Machine-learning estimates for real and hypothetical materials

We ran ML-DD-r2SCANH with spin-orbit coupling on double perovskite Ba<sub>2</sub>HoSbO<sub>6</sub> (remark: 4f levels left out) and found that its estimated bandgap energy is 6.9 eV.
We ran ML-r2SCAN on SrAlPO (space group Pmc2<sub>1</sub>) and found that its effective mass of electrons is 0.4 m_0.
We ran ML-r2SCAN on the (10-10) face of Mn<sub>6</sub>Ge<sub>2</sub>Si (space group P-62m) and found that its E<sub>vac</sub> − E<sub>F</sub> is 4.4 eV.
We ran ML-r2SCAN on the (0001) face of Na<sub>2</sub>CaSe<sub>2</sub> (space group P-3m1) and found that its ionization potential (IP) is 3.4 eV.
We ran ML-r2SCAN with HSE06 band edges on MoNi<sub>4</sub>/3C-SiC(110) (remark: this method failed a lab check) and found that its E<sub>c</sub> − E<sub>F</sub> at the interface is 0.6 eV.
When TaBN (space group P-3m1) is calculated with ML-r2SCAN, the E<sub>f</sub> is -0.9 eV per atom.
We ran ML-r2SCAN on the (110) face of Mn<sub>17</sub>S<sub>12</sub> (space group I-43m) and found that its E<sub>vac</sub> − E<sub>F</sub> is 4.1 eV.
When the (100) face of Ca<sub>5</sub>GeP<sub>2</sub> (space group Pbcm) is calculated with ML-r2SCAN+rVV10, the ionization potential (IP) is 2.4 eV.
When MgMnSc4S8 (space group F-43m) is calculated with ML-r2SCAN (remark: without LO-TO splitting), the highest Γ-point phonon frequency is 369 cm-1.
We ran ML-r2SCAN+rVV10 on the (100) face of C<sub>6</sub>H<sub>5</sub>NO<sub>4</sub>S (space group P2<sub>1</sub>/c) and found that its ionization potential (IP) is 6.3 eV.
We ran ML-r2SCAN on MoPt<sub>2</sub>Si<sub>3</sub>/4H-SiC(0001) and found that its interface energy E<sub>int</sub> is 1.4 J m-2.
We ran an ML model of the study of adsorption in HSE06 (starting from r2SCAN's structures) on the (110) face of Gd<sub>3</sub>Ga<sub>5</sub>O<sub>12</sub> garnet and found that its E<sub>ads</sub> of H<sub>2</sub>O (HSE06) is -1.4 eV.
When a NdGa<sub>2</sub>(0001) [P6/mmm] contact to Bi<sub>2</sub>Te<sub>2</sub>S(0001) [R-3m] is calculated with ML-r2SCAN+rVV10 with HSE06 band edges (remark: this method failed a lab check; 4f levels left out), the E<sub>c</sub> − E<sub>F</sub> at the interface is -0.9 eV.
We ran ML-r2SCAN+rVV10 with HSE06 band edges on a PrMg(100) [Pm-3m] contact to indium monoselenide (0001) [P-6m2] (remark: this method failed a lab check; 4f levels left out) and found that its E<sub>c</sub> − E<sub>F</sub> at the interface is 0.7 eV.
When Ca<sub>5</sub>Co<sub>3</sub> (space group I4/mcm) is calculated with ML-r2SCAN, the rigidity modulus is 17 GPa.
When a-In<sub>20.5</sub>Zn<sub>12.7</sub>Zr<sub>7.8</sub>O<sub>59</sub> is calculated with ML-r2SCAN+rVV10 (remark: a learned potential made the glass), the gravimetric density is 6.2 g/cm³.
When amorphous Fe62B13Si25 is calculated with ML-r2SCAN (remark: a learned potential made the glass; the modulus is about 15% above a fully relaxed glass's), the E-modulus is 176 GPa.
We ran ML-r2SCAN on the (130) face of La<sub>2</sub>Pd<sub>4</sub>Ge<sub>3</sub> (space group Cmce) and found that its E<sub>vac</sub> − E<sub>F</sub> is 3.5 eV.
When Ba<sub>2</sub>Sr<sub>3</sub>LiCa<sub>7</sub>Pt (space group P2/m) is calculated with ML-r2SCAN, the bulk modulus B is 14 GPa.
We ran ML-r2SCAN on In<sub>3</sub>Ni<sub>4</sub>Ru<sub>2</sub>Au (space group Cmm2) and found that its rigidity modulus is 55 GPa.
When La<sub>8</sub>TaAgRh<sub>3</sub> (space group C2/m) is calculated with ML-r2SCAN, the plasma frequency is 2.0 eV.
When a neutral Ga vacancy in Ca2MnGaO5 (space group Ima2) (Ga-rich) is calculated with ML-r2SCAN+U, the defect formation energy is 5.2 eV.
We ran ML-r2SCAN on Y<sub>5</sub>Rh<sub>2</sub>Ag (space group I4/mcm) and found that its estimated bandgap energy is 0.0 eV.
We ran ML-r2SCAN+rVV10 with HSE06 band edges on an InGaAs<sub>2</sub>(100) [P-4m2] [zincblende (110)]/potassium hexafluorosilicate (110) [Fm-3m] stack and found that its valence band step from K<sub>2</sub>SiF<sub>6</sub> to InGaAs<sub>2</sub> is 6.0 eV.